Estimates, from a fitted model

# ML-estimated c lattice parameter [angstroms]; ML-estimated enthalpy of formation from the elements [eV/at.]
Y2O2Fe2OS2 (I4/mmm) is 17.3 -2.38
B6Nd5Ru19 (P6/mmm) is 4.81 -0.27
O17Sn4Sr6Y2 (P6_3/mmc) is 12.3 -2.91
Rh0.25Nb1.75SCe (P6_3/mmc) is 12.0 -1.04
CaGe2N2 (I4/mcm) is 9.8 -0.56
GdPd2Zn3 (P6/mmm) is 4.33 -0.65
SmP3Cd3 (P63/mmc) is 19.3 -0.62
NdNiSi (P4/nmm) is 9.3 -0.77